About these data: all values are estimated by a machine-learned model of the named method and are neither calculated nor measured. Some random noise has been added.

Our ML-r²SCAN estimate of the work of separation after relaxation for a layer of Ag(111) on a substrate of PtCoO2(01-12) with B at 0.92 monolayer coverage sandwiched between them (remark: not checked against measurements) is 0.8 J m-2.
The entry for an extra Mn atom on the monolayer and a single Bi atom replacing Se side by side in 1L MoSe2 records the ML-HSE binding energy (energy released when two neutral defects form a neutral pair) as 2.0 eV.
For a pair made of a vacant Ca site and an interstitial Cu atom in CaF$_2$ (Fm-3m), the complex binding energy for neutral defects (> 0 is attractive) expected from ML-HSE is about 8.4 eV.
The ML-HSE result for the binding energy (positive if they attract) (between neutral defects) of S on As's site next to interstitial vanadium in zinc-blende AlAs (F-43m) is about 0.3 eV.
For the association energy (energy released on pairing, with all species neutral) for C on the Se sublattice immediately neighbouring one Ni atom adsorbed on the sheet in 1L MoSe2, the ML-HSE value is 2.21 eV.
